Estimated by a model fitted to DFT

Crystal & Method & Remark & Work of separation [J/m²] \\
\hline
orthorhombic CoGe$_{2}$(201)/wurtzite-derived Zn$_{2}$PN$_{3}$(100) stack & ML-predicted r2SCAN+rVV10 & this method failed a lab check: work of separation & 1.2 \\
P213 CoSi(110) on P4/mmm FeNi(100) & ML-predicted r2SCAN+rVV10 & - & 4.2 \\
rhombohedral Bi(0001)/tetragonal Ca$_{4}$As$_{2}$O(101) stack & ML-predicted r2SCAN+rVV10 & this method failed a lab check: work of separation & 0.6 \\
cubic LaSn$_{3}$(100)/tetragonal TaTe$_{4}$(100) stack & ML-predicted r2SCAN+rVV10 & - & 1.2 \\
monoclinic TaSb$_{2}$(001)/CsCl-type NdHg(111) stack & ML-predicted r2SCAN+rVV10 & - & 2.4 \\
B2 HoRh(110)/bcc Mo(100) stack & ML-predicted r2SCAN+rVV10 & - & 3.6 \\
Ba(110)–ThO$_{2}$(110) interface & ML-predicted r2SCAN+rVV10 & this method failed a lab check: a work of adhesion's change between two substrates & 0.8 \\
C2/c SrGa4O7(100) on Pnnm RuAs2(010) & ML-predicted r2SCAN+rVV10 & - & 1.6 \\
CrB-type TaB(010)/hexagonal CdS(11$\bar{2}$0) stack & ML-predicted r2SCAN+rVV10 & this method failed a lab check: work of separation & 2.3 \\
FeB-type ZrGe(010)/δ-Ni$_{2}$Si(100) stack & ML-predicted r2SCAN+rVV10 & - & 3.7 \\
P-3m1 TiTe2(0001) on Pmmn Cu3Sn(021) & ML-predicted r2SCAN+rVV10 & - & 0.7 \\
cubic LuPd(100)/rock-salt TbAs(100) stack & ML-predicted r2SCAN+rVV10 & - & 2 \\
Pd(001)–SrO(110) interface & ML-predicted r2SCAN+rVV10 & this method failed a lab check: a work of adhesion's change between two substrates & 1.6 \\
tetragonal Ba$_{2}$ZnN$_{2}$(001)/rhombohedral LiRhO$_{2}$(10$\bar{1}$4) stack & ML-predicted r2SCAN+rVV10 & - & 1.4 \\
CuPd(110)–SnO$_{2}$(100) interface & ML-predicted r2SCAN+rVV10 & this method failed a lab check: a work of adhesion's change between two substrates & 1.3 \\
Fm-3m LaTe(100) on P4/nmm Ta2Se(001) & ML-predicted r2SCAN+rVV10 & - & 1 \\